crystal & space group & case & functional & remark & formation energy with Fermi level in mid gap [eV] \\
\hline
orthorhombic MgGeAsP & I2_12_12_1, no. 24 & P antisite on the As site (P_As), in the growth that favours it most & ML-r2SCAN with HSE06 band edges & further charges may be stable & 0.00 \\
beta-NaOH·4H2O & - & H vacancy (V_H), in the growth that favours it most & ML-r2SCAN with HSE06 band edges & further charges may be stable & 0.91 \\
MgS & F-43m & Al on Mg's site, in the growth that favours it most & ML-r2SCAN with HSE06 band edges & further charges may be stable & -0.60 \\
rhombohedral ordered Ga0.5Al0.5P & R3m, no. 160 & H in an interstitial position (H_i), in the growth that favours it most & ML-r2SCAN with HSE06 band edges & further charges may be stable & 2.12 \\